Machine-learning estimates, not calculations

monoclinic HfO2, P_O-Cu_i pair; estimated HSE06 (remark: shallow levels aren't counted); CBM-referenced depth of ε(+6/+4) 4.02 eV
wurtzite GaN, nearest-neighbour configuration of a single F interstitial and substitutional C on the Ga site; estimated HSE06 (remark: shallow levels aren't counted); depth of the +1/0 level below the CBM 2.27 eV